Estimates, from a fitted model

Columns: ML-estimated band gap [eV]; ML-estimated Debye temperature [kelvins]
Tl1.6Li0.4Hg3Se4 (C2/c), 1.42 118
PdRb2S2, 1.79 216
Ga1.88Sc0.12FeS4 (Fd-3m), 1.61 318